Q: What does ML-r²SCAN with HSE06 band edges give for a N_Gd center in Gd17O21N3 [P1] (defect formation energy minimized over growth conditions) (remark: further charges may be stable)?
A: The energy of defect formation with the Fermi level at the gap centre is 5.31 eV.

Task: estimate the ML-r²SCAN with HSE06 band edges result for a F_O center in calcium metaantimonate (CaSb2O6) [P4_2/mnm] (defect formation energy minimized over growth conditions) (remark: further charges may be stable).
Answer: energy of defect formation with the Fermi level at the gap centre -0.53 eV